Neural-network predictions for materials that may not exist.

When an orthorhombic AgCuPtS₂(110) slab [Pmm2] is calculated with ML-r²SCAN+rVV10, the work function is 5.4 eV.
When an orthorhombic ScHf₃Co₂(120) slab [Pmc2₁] is calculated with ML-r²SCAN, the work function is 3.6 eV.
When a tetragonal Ra₂TaO₄(114) slab [I4/mmm] is calculated with ML-r²SCAN, the work function is 2.3 eV.
When the (111) surface of MoReB [Fmmm] is calculated with ML-GGA-PBEsol, the work function is 4.5 eV.